Surrogate-model predictions for possibly hypothetical materials.

ML-r2SCAN with hybrid band edges run on amorphous Si0.8Zn0.2O1.8 on Ge (remark: a learned potential made the glass; this method failed a lab check) finished: electron barrier = 3.5 eV
ML-r2SCAN with hybrid band edges run on amorphous La0.8B0.2O1.5 on GaN (remark: a learned potential made the glass; this method failed a lab check) finished: electron barrier = 2.0 eV
ML-r2SCAN with hybrid band edges run on a-La0.9In0.1O1.5/Ga2AsP gate stack (remark: a learned potential made the glass; this method failed a lab check) finished: electron barrier = 1.2 eV
ML-r2SCAN with hybrid band edges run on a-Ta0.8Y0.2O2.3/Ge gate stack (remark: a learned potential made the glass; this method failed a lab check) finished: electron barrier = 1.9 eV
ML-r2SCAN with hybrid band edges run on a-Si0.9Ge0.1O1.16N0.5/GaN gate stack (remark: a learned potential made the glass; this method failed a lab check) finished: electron barrier = 3.0 eV
ML-r2SCAN with hybrid band edges run on a-Ga0.8Si0.2O1.16N0.29/Si gate stack (remark: a learned potential made the glass; this method failed a lab check) finished: electron barrier = -0.2 eV
ML-r2SCAN with hybrid band edges run on a-Pr0.8Be0.2O0.85N0.37/GaAs gate stack (remark: a learned potential made the glass; this method failed a lab check; 4f levels left out) finished: electron barrier = 1.0 eV
ML-r2SCAN with hybrid band edges run on a-Y0.8In0.2O1.5/GaN gate stack (remark: a learned potential made the glass; this method failed a lab check) finished: electron barrier = 0.3 eV